* CdRhNpO6 (space group P-31c), neutral O vacancy, O-rich regime: ML-r2SCAN meta-GGA ΔEf 2.52 eV
* TlScZr2Se6 (space group R-3), neutral Se vacancy, Se-rich regime: ML-r²SCAN+rVV10 ΔEf 3.84 eV
* Fe7Ti5O18 (space group P1), neutral O vacancy, O-rich regime: ML-r2SCAN meta-GGA ΔEf 4.38 eV
* distrontium silicate (space group Imma), neutral Sr vacancy, Sr-rich regime: ML-r2SCAN meta-GGA ΔEf 8.69 eV
* CaNiOsSi2 (space group I-4m2), neutral Ni vacancy, Ni-rich regime: ML-r2SCAN meta-GGA ΔEf 2.14 eV
* Cd2AlTaO6 (space group R3), neutral O vacancy, O-rich regime: ML-r2SCAN meta-GGA ΔEf 4.80 eV
* Ga2B4O9 (space group C2/m), neutral O vacancy, O-rich regime: ML-HSE06 hybrid DFT ΔEf 4.97 eV
* CaYAu5Ga2 (space group P4/mmm), neutral Au vacancy, Au-rich: ML-r2SCAN meta-GGA ΔEf 0.61 eV